Estimates from a network trained on simulations for real and hypothetical materials (not first-principles results)

Calculations on PtRb2Br2F4 (P1) with ML-r²SCAN + spin-orbit coupling yield a r2SCAN-calculated gap including spin-orbit effects of 2.09 eV.